Estimates for ideal, clean interfaces

At the surrogate r²SCAN+rVV10 level, P-3m1 AgScSe2(10-12) on I-4 BPO4(100) shows a W_sep of 0.31 J/m².